Estimates for ideal, clean interfaces

[ML-estimated r2SCAN+rVV10] Cmcm ScGe2(010) on Fm-3m ScS(100): interfacial work of separation = 2.21 J m-2